Machine-learning estimates, not calculations

With ML-predicted r2SCAN+rVV10, we obtain for cubic PdCu3(110) on top of tetragonal Co2B(110) an ideal work of separation (W_sep) of 4.1 J m⁻².
With ML-predicted r2SCAN+rVV10, we obtain for tetragonal AgYTe2(001) on top of cubic Cs2SnCl6(100) an ideal work of separation (W_sep) of 0.3 J m⁻².
Calculations on cubic LaS(100) on top of face-centered cubic Th(100) with ML-predicted r2SCAN+rVV10 yield an ideal work of separation (W_sep) of 1.2 J m⁻².
Calculations on 1:2 ordered perovskite Ba3MgNb2O9(0001) on top of orthorhombic Ag2SO4(001) with ML-predicted r2SCAN+rVV10 yield an ideal work of separation (W_sep) of 1 J m⁻².
Calculations on orthorhombic CoB(110) on top of tetragonal TiAlN2(001) [rock salt (100)] with ML-predicted r2SCAN+rVV10 yield an ideal work of separation (W_sep) of 3.3 J m⁻².
Calculations on CsCl-type YAg(100) on top of hexagonal ScB2(11-20) with ML-predicted r2SCAN+rVV10 yield an ideal work of separation (W_sep) of 3.3 J m⁻².
Calculations on Cmce Ga(111) on P63/mmc Cd(0001) with ML-predicted r2SCAN+rVV10 yield an ideal work of separation (W_sep) of 1.1 J m⁻².
With ML-predicted r2SCAN+rVV10, we obtain for hexagonal Co(10-10) on top of trigonal TiSe2(0001) an ideal work of separation (W_sep) of 1.3 J m⁻².